Estimated by a model fitted to DFT

- tetragonal Cu₂HgSiTe₄(001) covered by PbFCl-type BaHCl(101): ML-predicted r²SCAN+rVV10 work of separation per unit area 0.58 J m⁻²
- orthorhombic Ca₃SiO(001) covered by monoclinic Lu₂WO₆(001): ML-predicted r²SCAN+rVV10 work of separation per unit area 1.73 J m⁻²